Machine-learning estimates, not calculations

estimated HSE06 run on silicon-I, Co_i-O_i complex finished: E_b for Co_i⁰ + O_i⁰ ⇌ (Co_i–O_i)⁰ (isolated defects minus complex) = 0.39 eV
estimated HSE06 run on rutile GeO2 (space group P42/mnm), As on Ge's site next to Mg on Ge's site (remark: shallow levels aren't counted) finished: (0/-) acceptor level above the valence band = 0.85 eV
estimated HSE06 run on theta-Al2O3 (space group C2/m), Lu on Al's site next to interstitial Cl (remark: shallow levels aren't counted) finished: (+/0) donor level above the valence band = 2.32 eV
estimated HSE06 run on monoclinic gallium oxide, In_Ga-Cl_i complex (remark: shallow levels aren't counted) finished: (+/0) donor level above the valence band = 2.69 eV